Neural-network predictions for real and hypothetical materials:

At the ML-r²SCAN level, hexagonal indium vanadium selenide (InV6Se8) [#174] shows an enthalpy of formation of -0.9 eV atom⁻¹.

According to ML-HSE, Pd on In's site in InAl3P4 [P-43m] (remark: further charges may be stable) has a (-/0) charge transition level above the VBM of 0.9 eV.

At the ML-BEEF-vdW, on RPBE's structures level, the (021) face of orthorhombic Zr-Ti compound ZrTi [#59] shows a S adsorption energy (BEEF-vdW) of -3.7 eV.

According to ML-r2SCAN+rVV10, tetragonal K4Ti3P2H6CO10 [#122] has an enthalpy of formation of -2.0 eV atom⁻¹.